Task: estimate the ML-DFT (r2SCAN) result for GePtCu in #187.
Answer: estimated energy gap 0.0 eV

Q: What does ML-DFT (r2SCAN) give for a dilute Sc solute in In in I4/mmm?
A: The solution energy E_sol (elemental solute reference) is -0.9 eV.

Task: estimate the ML-r2SCAN+rVV10 result for glassy Al0.75B0.19Zr0.06Ox (remark: a learned potential made the glass).
Answer: mass density 3.2 g cm⁻³

Q: What does ML-DFT (r2SCAN) give for the interface between crystalline ReZr and a-Al2O3 (remark: a learned potential made the glass; this method failed a lab check)?
A: The Φ_m,eff is 3.7 eV.

Q: What does ML-r2SCAN+rVV10 on a learned potential's paths give for S migration by the interstitial mechanism in MgHg2S3 in Cmc21 (path: the easiest)?
A: The migration barrier is 0.4 eV.

Task: estimate the ML-DFT (r2SCAN) result for the (31-1) Li2Nb6Os3Pb2 surface in #12.
Answer: workfunction 3.9 eV

Q: What does ML-DFT (r2SCAN) give for In5RhAu9 in #186?
A: The room-temperature resistivity is 29 micro-ohm cm.

Q: What does ML-DFT (r2SCAN) give for the (100) YTi2N2 surface in #31?
A: The workfunction is 3.2 eV.

Task: estimate the ML-r2SCAN with HSE06's shift result for glassy Zr0.36Sn0.35Mg0.22Zn0.07Ox (remark: a learned potential made the glass; this method failed a lab check).
Answer: estimated Tauc gap energy E_T 4.0 eV

Task: estimate the ML-DFT (r2SCAN) result for the (10-17) Nb4VMoRu6 surface in #166.
Answer: workfunction 4.2 eV

Q: What does ML-hybrid DFT (HSE06) give for a Br_Se center in TlPt2Se3 in #164 (remark: further charges may be stable)?
A: The (+1/0) thermodynamic transition level above the valence band edge is 0.6 eV.

Task: estimate the ML-r2SCAN+rVV10 result for glassy N0.36B0.25H0.25W0.14 (1.845 g/cc) (remark: a learned potential made the glass).
Answer: Young's modulus of elasticity 104 GPa

Task: estimate the ML-r2SCAN+rVV10 with HSE06 band edges result for Pt(111) on ScN(001) (rock salt structure).
Answer: n-type SBH 0.2 eV

Q: What does ML-hybrid DFT (HSE06) give for the (100) surface of HgMg2SeS2 in Cmc21 (from the bulk band edges)?
A: The ionization energy is 6.8 eV.

Q: What does ML-DFT (r2SCAN) give for Sc2Ru2Ga in #71?
A: The plasma energy is 4.0 eV.

Task: estimate the ML-r2SCAN+rVV10 result for the (310) MgZr3Sb4 surface in #221.
Answer: surface energy 0.9 J/m^2